Estimates, from a fitted model

Table. ML-estimated band gap [electron-volts].
YbMn0.4Ni0.6O3 1.60
Tl4Sn(NiI4)3 1.31
Cd$_{4}$As$_{1.75}$P$_{0.25}$I$_{3}$ 1.92
CaO$_{4}$TlV 3.03
NaMg$_{2}$BiBr$_{2}$O$_{3}$ 3.69
KTi2YO6 3.31
Li$_{0.2}$Zn$_{0.8}$Ge$_{1.1}$In$_{0.9}$N$_{3}$ 2.37
ZnS0.9Te0.1 3.17
Ag$_{2}$In$_{2}$PbS$_{6}$ [Cc, #9] 1.57
Ta2Ni4O9 3.37
Cs$_{0.98}$Cu$_{0.02}$DyZnS$_{3}$ 3.11
BaSb$_{2}$Bi$_{2}$O$_{9}$ 2.99
Al0.85Ga0.15As0.4Sb0.6 1.50
Cs1.84K0.16Se 3.02
SrIn$_{1.94}$B$_{0.06}$O$_{4}$ [Pnma, #62] 3.68
Cs$_{4}$Te$_{7}$ 0.94